ML estimates for known or invented materials (not simulated directly):

With ML-r²SCAN+U, we obtain for trigonal V3FeO4F8 in P3m1, no. 156 an E(VB) − E(VB−1) in the spin channel of the valence-band maximum of 0.010 eV.
Calculations on orthorhombic strontium iron scandium sulfide Sr2FeScS5 in Cmc2_1, no. 36 with ML-r²SCAN+rVV10 yield an E(VB) − E(VB−1) in the spin channel of the valence-band maximum of 0.011 eV.
With ML-r²SCAN+U, we obtain for monoclinic holmium cobalt rhodium oxide HoCoRh5O10 in P2_1/c, no. 14 an E(VB) − E(VB−1) in the spin channel of the valence-band maximum of 0.010 eV.
Calculations on triclinic C16H12NiSe12 in P-1, no. 2 with ML-r²SCAN+rVV10 yield an E(VB) − E(VB−1) in the spin channel of the valence-band maximum of 0.161 eV.
With ML-r²SCAN, we obtain for orthorhombic cesium molybdenum technetium oxide CsMoTcO7 in Pnnm, no. 58 an E(VB) − E(VB−1) in the spin channel of the valence-band maximum of 0.001 eV.
Calculations on tetragonal cerium molybdenum oxide Ce2Mo2O7 in I4_1/a, no. 88 with ML-r²SCAN+U yield an E(VB) − E(VB−1) in the spin channel of the valence-band maximum of 0.005 eV.
Calculations on monoclinic Ca2Co(OH)6 in P2_1/c, no. 14 with ML-r²SCAN+U yield an E(VB) − E(VB−1) in the spin channel of the valence-band maximum of 0.013 eV.
Calculations on hexagonal LiAgIr4Au2Se4S4 in P-6m2, no. 187 with ML-r²SCAN yield an E(VB) − E(VB−1) in the spin channel of the valence-band maximum of 0.018 eV.